A fitted model's guesses for real and hypothetical materials (not simulated directly)

We ran ML-r2SCAN+rVV10 with HSE06 band edges on the monoclinic PbTi3O7 (100)/α-SnWO4 (010) interface and found that its valence-band edge of PbTi3O7 above that of SnWO4 is -0.90 eV.

We ran ML-r2SCAN+rVV10 with HSE06 band edges on P212121 Ag2SiO3(001) on F-43m SiGe(110) and found that its valence-band edge of Ag2SiO3 above that of SiGe is -1.46 eV.

We ran ML-r2SCAN+rVV10 with HSE06 band edges on the trigonal MgBe2N2 (10-11)/tetragonal Bi2O2Te (112) interface and found that its valence-band edge of MgBe2N2 above that of Bi2O2Te is -0.55 eV.

When the cubic SrO (100)/cubic Rb2Te (111) interface is calculated with ML-r2SCAN+rVV10 with HSE06 band edges, the valence-band edge of SrO above that of Rb2Te is -0.75 eV.

When the tetragonal Cu2HgSiTe4 (110)/cubic Rb2TeCl6 (100) interface is calculated with ML-r2SCAN+rVV10 with HSE06 band edges, the valence-band edge of Cu2HgSiTe4 above that of Rb2TeCl6 is 1.70 eV.

When F-43m InP(100) on Cmc21 Al4CO4(010) is calculated with ML-r2SCAN+rVV10 with HSE06 band edges, the valence-band edge of InP above that of Al4CO4 is 2.48 eV.

We ran ML-r2SCAN+rVV10 with HSE06 band edges on the cubic InP (111)B/tetragonal Sm2O2Te (102) interface, fit 2 (remark: 4f levels left out) and found that its valence-band edge of InP above that of Sm2O2Te is -0.11 eV.

When the rhombohedral BaTiO3 (11-20)/trigonal Tm2O2S (0001) interface is calculated with ML-r2SCAN+rVV10 with HSE06 band edges (remark: 4f levels left out), the valence-band edge of BaTiO3 above that of Tm2O2S is -1.65 eV.